Surrogate-model predictions.

ML-r2SCAN+rVV10 run on hexagonal AlIn2GaP4 (space group P6/mcc) finished: volume per atom = 22.5 A^3/atom
ML-r²SCAN run on orthorhombic PtHg3Zn4 (space group Pmma) finished: absorptive part of the interband relative permittivity at 1.25 eV = 33.9
ML-r²SCAN run on triclinic CaAgPdF6 (space group P1) finished: mean vibrational frequency = 232 1/cm
ML-r2SCAN with HSE06 band edges run on CaSO4 (space group P3121), interstitial O (remark: further charges may be stable) finished: (0/+1) donor level below the conduction band = 6.59 eV
ML-r2SCAN+rVV10 with HSE06 band edges run on Ca2Ta2O7(110) [Fd-3m] deposited on Lu2WO6(100) [P2/c] finished: conduction band offset ΔE_c (positive if lower in Lu2WO6) = 0.72 eV
ML-r²SCAN run on orthorhombic Ba4Rh3Si (space group Pmm2) finished: real part ε_1 of the complex permittivity for 633 nm light = 3.9
ML-r2SCAN+rVV10 with HSE06 band edges run on ZnIn2Se4(001) [I-4] deposited on CdTe(100) [F-43m] finished: conduction band offset ΔE_c (positive if lower in CdTe) = 0.07 eV
ML-r²SCAN run on tetragonal Na11Zr14Zn2B28O15 (space group I4/mmm) finished: c_v at 298 K = 0.563 kJ/(kg K)
ML-r2SCAN with spin–orbit coupling run on BrI (space group Cmcm) finished: coefficient α of the SOC-induced valence-band spin splitting = 0.0000 eV Å
ML-r²SCAN run on orthorhombic BaCu12 (space group Pnma) finished: absorptive part of the interband relative permittivity at 5 eV = 4.74
ML-r²SCAN run on cubic Y4PbAl (space group F-43m), neutral vacancy on the aluminum sublattice (V_Al) finished: change in total supercell magnetisation on introducing a vacancy = 0.002 μ_B
ML-r2SCAN+rVV10 run on RbFCl3 (space group I4/mmm) finished: mean vibrational frequency = 155 1/cm